- Al2Tl3GeSeI9 (C2): ML-r2SCAN+rVV10 shear modulus 5.4 GPa
- calcium gallium sulfide (CaGa2S4) (P-3m1, trigonal): ML-r²SCAN bulk modulus 30.9 GPa
- cubic PtP2(100) on top of tetragonal TeO2(101): ML-r2SCAN+rVV10 (remark: this method failed a lab check) work of separation 1.10 J/m²
- Sr2TiO4 (Fmm2): ML-r²SCAN static dielectric constant 47.4
- Au6LaCa2Sr3 (Pmma, orthorhombic), gold–strontium anti-site defect pair, charge: 0: ML-r²SCAN energy to exchange two nearby atoms 1.98 eV
- non-crystalline Hf16.9Ta9.2Ti5.7O68.2: ML-r²SCAN (remark: a learned potential made the glass) static dielectric constant 20.2
- V3Si on an InAs(100) substrate: ML-r²SCAN interface energy 0.80 J/m²
- TiSrSbO6 (Cmmm, orthorhombic): ML-r²SCAN (remark: without LO-TO splitting) highest zone-center phonon 754 cm-1